Estimated by a model fitted to DFT

zinc-blende AlAs, nearest-neighbor pair of a sodium interstitial and a fluorine atom occupying an arsenic site
functional: ML-estimated HSE06
binding energy of the +3 complex: -0.49 eV

HfZrO4 (Pc), single Ti atom replacing Zr and La on the Zr sublattice on neighbouring sites, an ordered alloy
functional: ML-predicted HSE06
remark: shallow levels aren't counted
transition level below conduction band (-1/-2): 1.54 eV

4H-SiC, one Cl atom in place of a host C atom and O at a site normally held by C side by side
functional: ML-estimated HSE06
remark: shallow levels aren't counted
E(0/-1) − E_VBM: 2.83 eV

monoclinic ZrO2 (P21/c), H at an interstitial site in the first coordination shell of the Fe_i defect
functional: ML-HSE06
remark: shallow levels aren't counted
depth of the +2/+1 level below the CBM: 1.92 eV

diamond-cubic Ge (Fd-3m), complex of Te replacing a Ge atom and a Cu interstitial
functional: ML-estimated HSE06
binding energy for Te_Ge(+2) + Cu_i(+1) + 2 e⁻ → Te_Ge–Cu_i(+1): 0.01 eV

silicon, one Pd atom in place of a host Si atom immediately neighbouring interstitial Fe
functional: surrogate HSE06
complex binding energy with E_F at the valence band's top: 0.3 eV

β-Ga2O3, In_Ga-C_i complex
functional: estimated HSE06
binding energy evaluated at the conduction band's bottom: 0.12 eV

HfO2 (Pca21), B_Hf substitution paired with niobium on the hafnium site
functional: ML-predicted HSE06
energy lowering upon pairing, B_Hf(-2) + Nb_Hf(-1) → B_Hf–Nb_Hf(-3): 0.11 eV

zinc-blende GaAs (F-43m), Mg on Ga's site next to Nb on Ga's site
functional: ML-HSE06
complex binding energy with E_F at mid-gap: 0.33 eV

crystalline InGaZnO4, with Ga and Zn ordered in rows, complex of substitutional La on the Zn sublattice and a F atom at an interstitial site
functional: estimated HSE06
remark: shallow levels aren't counted
thermodynamic +1/0 level above the valence band: 0.53 eV

BeO (P63mc), Ta(Be) diffusing via V(Be) with charge +1, wurtzite
functional: ML-estimated HSE06
migration barrier: 2.71 eV

cubic Y2O3 (Ia-3), nearest-neighbor pair of a Be atom at an interstitial site and Zn in place of one Y atom
functional: ML-predicted HSE06
remark: shallow levels aren't counted
thermodynamic +1/-1 level above the valence band: 4.45 eV